# Approximate values from a learned model for known or invented materials (not first-principles results)

Calculations on orthorhombic BaCu₂Se₂ in Pnnm, No. 58 with ML-r²SCAN yield a hydrostatic bulk modulus of 61 GPa.
Calculations on Fm-3m NdS(100) on Pnma Ba3GeO(010) with ML-r²SCAN+rVV10 with HSE06 band edges (remark: this method failed a lab check; 4f levels left out) yield a hole barrier of 0.23 eV.